compound  theory  remark  modulus of elasticity in tension [GPa]
amorphous iron-niobium-chromium-scandium (56 at.% Fe, 20 at.% Nb, 14 at.% Cr and 10 at.% Sc)  ML-r²SCAN  a learned potential made the glass; the modulus is about 15% above a fully relaxed glass's  111